Within ML-r2SCAN+rVV10, amorphous silicon boron aluminum oxide (B/(Si+B+Al) = 0.33, Al/(Si+B+Al) = 0.16) (remark: a learned potential made the glass) is found to have a ρ of 2.15 g/cm^3.
Tl3AsSe3 [P213] was studied in ML-PBEsol+U, where its static dielectric constant equals 28.8.